Neural-network predictions (not calculations)

Formula & Functional & Remark & E$_{c}$ − E$_{F}$ at the interface [eV] \\
\hline
V$_{3}$Pd/AlSb(001) metal-semiconductor junction & ML-r²SCAN with HSE06 band edges & this method failed a lab check & 1.1 \\